Task: estimate the ML-r2SCAN+U and HSE06 result for Ca3Ni2O6 (R-3c).
Answer: static dielectric constant 14

Task: estimate the ML-r2SCAN+rVV10 result for an Ir (111) coating on LiCl (110) (rock salt structure) (remark: this method failed a lab check).
Answer: work of separation 0.6 J/m²

Task: estimate the ML-r2SCAN+rVV10 result for RuO2 (110) grown on Cu (100), coincidence cell 4 (remark: this method failed a lab check).
Answer: work of separation 2.0 J/m²

Task: estimate the ML-r²SCAN result for a Cu5Ir6Pd4Ta7(010) slab (Cc).
Answer: adsorption energy of H by r2SCAN -0.8 eV

Task: estimate the ML-r²SCAN result for Ca3Ni7Rh2 (R-3m).
Answer: formation energy -0.2 eV per atom

Task: estimate the ML-HSE06 result for the (001) surface of ZnAlGeN3 (C222) (from the bulk band edges).
Answer: ionization energy 6.7 eV

Q: What does ML-r2SCAN+rVV10 give for double-layer V2Se (remark: this method failed a lab check)?
A: The work of separation is 0.49 J/m².

Task: estimate the ML-r2SCAN+rVV10 result for I14SSeY6 (P21).
Answer: predicted band gap 2.8 eV

Task: estimate the ML-r2SCAN+rVV10 with HSE06 band edges result for the HfGeO4 (112)/tetragonal GeO2 (110) interface.
Answer: valence offset (film less substrate) -0.2 eV

Task: estimate the ML-r²SCAN result for GaVO4 (Pnc2).
Answer: hole mass 2.9 m_e

Task: estimate the ML-r2SCAN+D3 result for amorphous As17Ga10S73 (remark: a learned potential made the glass).
Answer: predicted gap without tail states 1.8 eV

Q: What does ML-r2SCAN+U give for Fe2NiO6Si (P-3)?
A: The hole mass is 5 m_e.

Q: What does ML-r²SCAN give for amorphous Si-Ti-O (cation ratio Si:Ti = 57:43) (remark: a learned potential made the glass)?
A: The formation energy is -2.9 eV/atom.

Q: What does ML-r²SCAN give for KNpO5Ti (C2/c)?
A: The electron effective mass is 4 electron masses.

Task: estimate the ML-r2SCAN+rVV10 result for Al(001) on Ti-ended Ti2SnC(0001) (211 MAX structure) (remark: this method failed a lab check).
Answer: work of separation 4.0 J/m²

Task: estimate the ML-r2SCAN+rVV10 with HSE06 band edges result for monolayer SnSe on PdBi2 (remark: this method failed a lab check).
Answer: electron barrier 0.6 eV

Q: What does ML-G0W0 with spin-orbit coupling give for MgO5Ti2 (P212121)?
A: The predicted band gap is 5.0 eV.

Q: What does ML-r2SCAN+rVV10 give for a Ba3Cu5Mg2(211) slab (Pm-3m)?
A: The work function is 2.6 eV.

Task: estimate the ML-r2SCAN+rVV10 result for the (10-1) surface of Te4S5 (P21/m).
Answer: ionization energy 5.3 eV

Task: estimate the ML-r²SCAN result for the (210) surface of La2Ti3O9 (P21/m).
Answer: surface energy 1.0 J/m²

Task: estimate the ML-r²SCAN result for a B2CaFe2Rh(010) slab (Cmmm).
Answer: work function 2.6 eV

Q: What does ML-r²SCAN give for MgPb on amorphous SiO2 (remark: a learned potential made the glass; this method failed a lab check)?
A: The effective work function is 3.6 eV.

Task: estimate the ML-r2SCAN+rVV10 result for Cs6Sb3Sc (P21/m).
Answer: hole mass 2.2 m_e

Q: What does ML-r2SCAN+rVV10 give for KTbS2 (0001) grown on TiC (100) (remark: this method failed a lab check)?
A: The work of separation is 0.3 J/m².